# Properties predicted by machine learning for possibly hypothetical materials

ML-r²SCAN+rVV10 with HSE06 band edges run on AlP(110)/CuAlS2(110) heterointerface finished: valence band offset E_v(AlP) − E_v(CuAlS2) = 0.14 eV
ML-r²SCAN+rVV10 with HSE06 band edges run on Ba3V2O8(0001)/Ca3Ti2O7(110) heterointerface, lattice match 3 finished: valence band offset E_v(Ba3V2O8) − E_v(Ca3Ti2O7) = -0.46 eV
ML-r²SCAN+rVV10 with HSE06 band edges run on AcOCl(001)/LiF(100) heterointerface finished: valence band offset E_v(AcOCl) − E_v(LiF) = 1.88 eV
ML-r²SCAN+rVV10 with HSE06 band edges run on Th3P4(110)/CaBr2(010) heterointerface, lattice match 2 finished: valence band offset E_v(Th3P4) − E_v(CaBr2) = 2.65 eV
ML-r²SCAN+rVV10 with HSE06 band edges run on La4Ti3O12(0001)/trigonal SiO2(10-10) heterointerface finished: valence band offset E_v(La4Ti3O12) − E_v(SiO2) = 0.96 eV
ML-r²SCAN+rVV10 with HSE06 band edges run on BaS3(001)/Ca2SiO4(100) heterointerface finished: valence band offset E_v(BaS3) − E_v(Ca2SiO4) = 0.07 eV
ML-r²SCAN+rVV10 with HSE06 band edges run on Cu2CdGeTe4(001)/SrV2O6(101) heterointerface, lattice match 2 finished: valence band offset E_v(Cu2CdGeTe4) − E_v(SrV2O6) = 3.40 eV
ML-r²SCAN+rVV10 with HSE06 band edges run on I-43d Th3P4(110) on Ima2 Ca2Al2O5(010) finished: valence band offset E_v(Th3P4) − E_v(Ca2Al2O5) = 2.94 eV